Rough figures, taken from calculations and perturbed at random.

If you need the (+2/+1) double donor level above the valence band for the magnesium–aluminum complex (Mg_Zr–Al_Zr) in monoclinic zirconium dioxide (P2_1/c, no. 14) (remark: the host may rearrange around Al_Zr–Mg_Zr(+2); the host may rearrange around Al_Zr–Mg_Zr(+1)), approximate DFT (r2SCAN) gives -0.60 eV.
Using approximate DFT (r2SCAN), we find that the (+1/0) donor level above the valence band for Li on Al's site next to Ti on Al's site in wurtzite AlN (P63mc) is 0.5 eV.
The short answer is that the approximate DFT (r2SCAN) (+3/+2) triple donor level above the valence band for N on O's site next to a vacancy of O in θ-Al2O3 (C2/m) (remark: a lower state of N_O–v_O(+2) may be missing) is about -0.7 eV.
When the silicon–nitrogen complex (Si_Hf–N_O) in ordered Hf0.5Zr0.5O2 (Pc, no. 7, alloy in an ordered configuration) (remark: N_O–Si_Hf(+4) has rearranged away from the named sites) is treated with approximate hybrid DFT (HSE06), the (+4/+3) transition level above the valence band is about 1.67 eV.
At the approximate hybrid DFT (HSE06) level, the (+2/0) transition level above the valence band for the silicon–fluorine complex (Si_Al–F_O) in rhombohedral perovskite LAO (remark: at or just beyond a band edge in HSE06) is 5.88 eV.
For the carbon–carbon complex (C_O–C_O) in HfO2 (hafnia) (Pca2_1, no. 29) (remark: a level of C_O–C_O may be missing), we find the approximate DFT (r2SCAN) (-2/-4) transition level above the valence band to be 4.62 eV.
Modelling the titanium–aluminum complex (Ti_Hf–Al_Zr) in ordered Hf0.5Zr0.5O2 (Pc, no. 7, alloy in an ordered configuration) (remark: the host may rearrange around Al_Zr–Ti_Hf(+1); the host may rearrange around Al_Zr–Ti_Hf(+2)) with approximate DFT (r2SCAN), one finds that the (+2/+1) double donor level above the valence band is about -0.4 eV.
The entry for the vacancy–zirconium complex (V_La–Zr_La) in hexagonal lanthana (remark: the host may rearrange around Zr_La–v_La(+1); the host may rearrange around Zr_La–v_La(0)) records the approximate hybrid DFT (HSE06) (+1/0) donor level above the valence band as about 1.1 eV.
We consider the sodium–magnesium complex (Na_Sr–Mg_Ti) in antiferrodistortive STO (remark: sensitive to the host's soft mode; the perfect host can distort, which the reference lacks; the host may rearrange around Mg_Ti–Na_Sr(-1)), for which the approximate hybrid DFT (HSE06) (-1/-3) transition level above the valence band is about 0.59 eV.
Here the (-1/-2) double acceptor level above the valence band for the zirconium–carbon complex (Zr_Si–C_O) in alpha-quartz silicon dioxide (remark: C_O–Zr_Si(-1) has rearranged away from the named sites; C_O–Zr_Si(-2) has rearranged away from the named sites) is given by approximate hybrid DFT (HSE06) as about 5.26 eV.
The approximate PBE0 (0/-1) acceptor level above the valence band for the zirconium–magnesium complex (Zr_Al–Mg_Al) in AlN (aluminum nitride) is about 5.2 eV.
The short answer is that the approximate PBE0 (+1/-1) transition level above the valence band for N on O's site next to a vacancy of O in θ-Al2O3 (C2/m) is 4.5 eV.
Within approximate hybrid DFT (HSE06), the (+1/0) donor level above the valence band for Bi on Ge's site next to C on Ge's site in diamond-cubic Ge (Fd-3m) comes to 0.07 eV.
We report the approximate hybrid DFT (HSE06) (+1/-1) transition level above the valence band for an oxygen antisite on the nitrogen site (O_N) in sinoite (disilicon dinitride oxide) as 5.01 eV.
